Machine-learning estimates, not calculations

Compound; Functional; Remark; Work of separation [J/m²]
P63/mmc Be(10-10) on Pnma MgB4(100); ML-r2SCAN+rVV10; this method failed a lab check: work of separation; 2.5
P63/mmc Hf3Al3C5(0001) on Fdd2 Ba3P4(100); ML-r2SCAN+rVV10; this method failed a lab check: work of separation; 1.6